A fitted model's guesses for known or invented materials

Within ML-r²SCAN, La2Lu4Si3Ni3AsI3 (space group P4mm) is found to have a compression modulus of 44.7 GPa.
Within ML-r2SCAN+rVV10, hexagonal TiB2(0001) grown on hexagonal AgCoO2(0001) (remark: this method failed a lab check) is found to have a work of separation per unit area of 2.90 J m⁻².
Within ML-r²SCAN, the (-112) face of triclinic SrRh2(P2O7)2 (space group P-1) (from the bulk band edges) is found to have an E_vac − E_VBM of 6.66 eV.
amorphous 42In2O3·36B2O3·22Ga2O3 was studied in ML-r2SCAN+rVV10 (remark: a learned potential made the glass), where its formation energy equals -2.12 eV per atom.
Within ML-HSE, tetragonal AuGaTe2 (space group I-42m) is found to have an estimated band gap E_g of 1.09 eV.
Within ML-r²SCAN, monoclinic RhIr5Ge4 (space group C2/m) is found to have a compression modulus of 227 GPa.
tetragonal Mg30Cu2NiO33 (space group P4/mmm) was studied in ML-r2SCAN+U, where its modulus of rigidity (G) equals 127 GPa.
Within ML-r²SCAN, the N-terminated diamond(100)/ZrB2 interface is found to have a γ_int of 2.56 J m⁻².
Within ML-HSE06 with spin–orbit coupling, In0.6875Al0.3125As0.6875P0.3125/Al0.75Ga0.25As0.25Sb0.75 on Zn0.5Cd0.5Se(001) (remark: this method failed a lab check) is found to have a band offset VBM(In0.6875Al0.3125As0.6875P0.3125) − VBM(Al0.75Ga0.25As0.25Sb0.75) of -0.67 eV.
Within ML-r2SCAN+U, MnCrSbO6 (space group P42nm) (remark: without LO-TO splitting) is found to have an ω_max(Γ) of 790 cm-1.
amorphous 87SiO2·13MgO was studied in ML-r²SCAN (remark: a learned potential made the glass), where its formation energy equals -2.91 eV per atom.
Within ML-r2SCAN+rVV10 with HSE06 band edges, a tetragonal Ba2HfS4(001)/trigonal Pr2O2Se(0001) junction (remark: 4f levels left out) is found to have a band offset VBM(Ba2HfS4) − VBM(Pr2O2Se) of -0.44 eV.
Within ML-r²SCAN, the (211) face of tetragonal Ru5Au4 (space group I4/mmm) is found to have a vacuum work function of 4.87 eV.
Within ML-RPBE, the (110) surface of Sc4IrTe (space group Pnma) is found to have a DFT (RPBE) adsorption energy for N* of -2.40 eV.
Within ML-BEEF-vdW, on RPBE's structures, the (111) face of monoclinic FePd6 (space group C2/m) is found to have a H adsorption energy (BEEF-vdW) of -0.37 eV.
Within ML-r²SCAN, the BP(001)/SrVO3 interface is found to have a γ_int of -0.57 J m⁻².